crystal; space group; system; theory; electron work function [eV]
Mg2Ta4TiMn2; I4/mmm; (001) surface; ML-r2SCAN; 3.2
VRh3; P63/mmc, hexagonal; (20-21)-oriented surface; ML-PBEsol; 5.0
Li8SrRh4; I4/mmm; (111) surface; ML-r2SCAN; 2.8
Lu2Sc3CuO3; Cm, monoclinic; (22-3)-oriented surface; ML-r2SCAN; 3.0